Na3Pu2ZrS6 [C2/m] by ML-DFT (r2SCAN) -> ρλ along the most favorable axis 60.8 ×10⁻¹⁶ Ω m²
PdAl₄Si [I4₁/amd, #141] by ML-DFT (r2SCAN) -> ρλ along the most favorable axis 18.3 ×10⁻¹⁶ Ω m²
CaScPt [P4/nmm, #129] by ML-DFT (r2SCAN) -> ρλ along the most favorable axis 14.4 ×10⁻¹⁶ Ω m²
V₃W₁₃ [Amm2, #38] by ML-DFT (r2SCAN) -> ρλ along the most favorable axis 10.3 ×10⁻¹⁶ Ω m²
Y₄Sc₇Cu₁₃Pd₂ [P4/m, #83] by ML-DFT (r2SCAN) -> ρλ along the most favorable axis 12.9 ×10⁻¹⁶ Ω m²
CuIn₂Te₄ [C2/m, #12] by ML-r2SCAN+rVV10 -> ρλ along the most favorable axis 28.4 ×10⁻¹⁶ Ω m²
ZrTi₅Ga₃ [P6₃/mcm, #193] by ML-DFT (r2SCAN) -> ρλ along the most favorable axis 11.4 ×10⁻¹⁶ Ω m²
Y₂Mn₂C₃ [Pnnm, #58] by ML-DFT (r2SCAN) -> ρλ along the most favorable axis 19.2 ×10⁻¹⁶ Ω m²
Fe3Sn6Ge [C2/m] by ML-DFT (r2SCAN) -> ρλ along the most favorable axis 18.5 ×10⁻¹⁶ Ω m²
Y₂Ni₃CuC₄ [I4/mmm, #139] by ML-DFT (r2SCAN) -> ρλ along the most favorable axis 11.6 ×10⁻¹⁶ Ω m²
Ag3Sc3PbSe8 [I4mm] by ML-DFT (r2SCAN) -> ρλ along the most favorable axis 82 ×10⁻¹⁶ Ω m²
Hf₄GaAsN₂ [P6̄m2, #187] by ML-DFT (r2SCAN) -> ρλ along the most favorable axis 17.6 ×10⁻¹⁶ Ω m²
ZrGe₂Sb [Pmn2₁, #31] by ML-DFT (r2SCAN) -> ρλ along the most favorable axis 17.0 ×10⁻¹⁶ Ω m²
Zr₄Sc₃Zn₆P₃Pd₃ [P2₁/m, #11] by ML-DFT (r2SCAN) -> ρλ along the most favorable axis 16.8 ×10⁻¹⁶ Ω m²
Mn₃AgP₄ [Pm, #6] by ML-DFT (r2SCAN) -> ρλ along the most favorable axis 21.0 ×10⁻¹⁶ Ω m²
VCuAl₂ [Ama2, #40] by ML-DFT (r2SCAN) -> ρλ along the most favorable axis 21.8 ×10⁻¹⁶ Ω m²